Machine-learning estimates, not calculations

Ta2C (0001) on top of ZnO (0001)B by ML-r2SCAN+rVV10 (remark: this method failed a lab check: work of separation) -> work of separation (WoS) 4.11 J m⁻²
DyH2 (110) on top of Li3N (10-10) by ML-r2SCAN+rVV10 (remark: this method failed a lab check: work of separation) -> work of separation (WoS) 1.14 J m⁻²